Output of a DFT surrogate:

ML-r2SCAN+rVV10 with HSE06 band edges run on hexagonal molybdenum(IV) selenide [P63/mmc], N replacing Se (NSe), in the growth environment that most promotes this defect (remark: further charges may be stable) finished: charge-state 0 formation energy (EF at the VB maximum) = 1.55 eV
ML-r2SCAN with HSE06 band edges run on MgSi(BO3)2 [R-3], interstitial Li, in the growth that favours it most (remark: further charges may be stable) finished: charge-state 0 formation energy (EF at the VB maximum) = 4.26 eV
ML-r2SCAN+rVV10 with HSE06 band edges run on chalcopyrite silver indium ditelluride, Ni replacing In (NiIn), in the growth environment that most promotes this defect (remark: further charges may be stable) finished: charge-state 0 formation energy (EF at the VB maximum) = 1.05 eV
ML-r2SCAN with HSE06 band edges run on Cu2ZnSiTe3S [Cm], Ni on Cu's site, in the growth that favours it most (remark: further charges may be stable) finished: charge-state 0 formation energy (EF at the VB maximum) = 1.10 eV
ML-r2SCAN with HSE06 band edges run on tetragonal ordered Al2CSe0.5S0.5 [I-4], Pb replacing Al (PbAl), in the growth environment that most promotes this defect (remark: further charges may be stable) finished: charge-state 0 formation energy (EF at the VB maximum) = 2.91 eV
ML-r2SCAN+rVV10 with HSE06 band edges run on monoclinic Li2SiTe3 [Cc], missing Li atom (VLi), in the growth environment that most promotes this defect (remark: further charges may be stable) finished: charge-state 0 formation energy (EF at the VB maximum) = 1.07 eV
ML-r2SCAN with HSE06 band edges run on monoclinic Ba2Al4Se13 (barium aluminum selenide) [P21/c], N replacing Se (NSe), in the growth environment that most promotes this defect (remark: further charges may be stable) finished: charge-state 0 formation energy (EF at the VB maximum) = 3.09 eV
ML-r2SCAN with HSE06 band edges run on monoclinic Li6Zn3Sn3Se4S8 [Cm], Au replacing Se (AuSe), in the growth environment that most promotes this defect (remark: further charges may be stable) finished: charge-state 0 formation energy (EF at the VB maximum) = 1.65 eV
ML-r2SCAN+rVV10 with HSE06 band edges run on tetragonal ordered AgIn0.5Ga0.5Te2 [I-4], P replacing Te (PTe), in the growth environment that most promotes this defect (remark: further charges may be stable) finished: charge-state 0 formation energy (EF at the VB maximum) = 1.20 eV
ML-r2SCAN with HSE06 band edges run on orthorhombic Cu2SiSeS2 [Imm2], Br replacing Se (BrSe), in the growth environment that most promotes this defect (remark: further charges may be stable) finished: charge-state 0 formation energy (EF at the VB maximum) = 1.79 eV
ML-r2SCAN+rVV10 with HSE06 band edges run on monoclinic lanthanum diselenide [P21/c], As replacing Se (AsSe), in the growth environment that most promotes this defect (remark: further charges may be stable) finished: charge-state 0 formation energy (EF at the VB maximum) = 0.47 eV
ML-r2SCAN with HSE06 band edges run on tetragonal YOH [P4/nmm], Y self-interstitial (Y_{i}), in the growth environment that most promotes this defect (remark: further charges may be stable) finished: charge-state 0 formation energy (EF at the VB maximum) = 6.92 eV
ML-r2SCAN+rVV10 with HSE06 band edges run on monoclinic CdSbP [C2], Si replacing P (SiP), in the growth environment that most promotes this defect (remark: further charges may be stable) finished: charge-state 0 formation energy (EF at the VB maximum) = 1.76 eV
ML-r2SCAN+rVV10 with HSE06 band edges run on monoclinic ordered Ba0.75Sr0.25Te0.75S0.25 [C2/c], missing S atom (VS), in the growth environment that most promotes this defect (remark: further charges may be stable) finished: charge-state 0 formation energy (EF at the VB maximum) = 0.74 eV
ML-r2SCAN with HSE06 band edges run on tetragonal Na3Zn2Ge2P8 [I-42d], P on the Ge site (PGe), in the growth environment that most promotes this defect (remark: further charges may be stable) finished: charge-state 0 formation energy (EF at the VB maximum) = 1.11 eV
ML-r2SCAN+rVV10 with HSE06 band edges run on monoclinic ordered MgCaTe1.5Se0.5 [C2], missing Se atom (VSe), in the growth environment that most promotes this defect (remark: further charges may be stable) finished: charge-state 0 formation energy (EF at the VB maximum) = 1.42 eV